Machine-learning estimates, not calculations

Compound	Theory	Remark	W_sep [J m-2]
Pb(001) on LiCl(001) (rock salt structure)	estimated r²SCAN+rVV10	this method failed a lab check: a work of adhesion's change between two substrates	0.3
AgAuF4(112) on an YF3(101) substrate	estimated r²SCAN+rVV10	-	0.6
BaCO3(001) on a Sm2O2S(0001) substrate	estimated r²SCAN+rVV10	-	0.4
TiRu(100) on a Sb2Te(0001) substrate	estimated r²SCAN+rVV10	-	2.4
Na2Se(111) on a tetragonal PbTiO3(100) substrate	estimated r²SCAN+rVV10	-	0.9
CoAl(110) on a PdGa(111) substrate	estimated r²SCAN+rVV10	-	3.2
SrIn2P2(0001) on a SrZn2P2(0001) substrate	estimated r²SCAN+rVV10	-	1.3
P63/mmc Hf2S(10-12) on P-31m Li2ZrF6(10-10)	estimated r²SCAN+rVV10	this method failed a lab check: work of separation	0.7
NiSb(10-11) on a CaAg(001) substrate	estimated r²SCAN+rVV10	-	2
TmAu(110) on a SnO2(110) substrate	estimated r²SCAN+rVV10	this method failed a lab check: work of separation	2.9
tetragonal BaTiO3(100) on a Mg2Sn(111) substrate	estimated r²SCAN+rVV10	-	1.5
Ge2Sb2Te5(0001) on a GaSe(0001) [P6_3/mmc] substrate	estimated r²SCAN+rVV10	-	0.2
P63/mmc Zr3Al3C5(0001) on Pm-3m BaSnO3(100)	estimated r²SCAN+rVV10	this method failed a lab check: work of separation	3.2
I4/mmm TiAl3(001) on P4/mmm MnPt(110)	estimated r²SCAN+rVV10	-	4.6
Pd4S(001) on a Cu3VS4(110) substrate	estimated r²SCAN+rVV10	this method failed a lab check: work of separation	1.9
P-3m1 Sb2Te(0001) on P-3m1 CaI2(0001)	estimated r²SCAN+rVV10	this method failed a lab check: work of separation	0.2
Ta2AlC(0001) on a SrF2(111) substrate	estimated r²SCAN+rVV10	this method failed a lab check: work of separation	0.7
TiAl3(001) on an InSb(110) substrate	estimated r²SCAN+rVV10	this method failed a lab check: work of separation	1.8
Fd-3m HfW2(100) on I4/mcm Cr5B3(101)	estimated r²SCAN+rVV10	-	6
P63/mmc Os(0001) on Fm-3m Tl2PtCl6(111)	estimated r²SCAN+rVV10	this method failed a lab check: work of separation	1.1
P4132 Nb3Al2C(110) on P21/c Ba3As14(010)	estimated r²SCAN+rVV10	this method failed a lab check: work of separation	2.2
Pnma YScO3(100) on Pnma YF3(010)	estimated r²SCAN+rVV10	-	1.4
Ti2O3(01-12) on a PdCoO2(0001) substrate	estimated r²SCAN+rVV10	-	4.3
SrRuO3(010) on a Mo(100) substrate	estimated r²SCAN+rVV10	-	4.6
Cd(0001) on RuO2(100) (rutile structure)	estimated r²SCAN+rVV10	this method has passed no lab check, and failed one on pairs that react	1.1
WSi2(110) on an Al(100) substrate	estimated r²SCAN+rVV10	-	2.9
NbAu2(10-10) on a NdCd(100) substrate	estimated r²SCAN+rVV10	-	3.6
Ni3N(11-21) on a LaH2(111) substrate	estimated r²SCAN+rVV10	-	2.8
Sr(10-10) on a SrCuAs(0001) substrate	estimated r²SCAN+rVV10	this method failed a lab check: work of separation	1.3
Ta2GaC(0001) on a δ-NbN(100) substrate	estimated r²SCAN+rVV10	-	3.3
Pm-3m YAg(111) on P4/nmm ZrS(001)	estimated r²SCAN+rVV10	-	1.2
I4/mmm In(101) on P-3m1 Er2O2Se(0001)	estimated r²SCAN+rVV10	this method failed a lab check: work of separation	0.7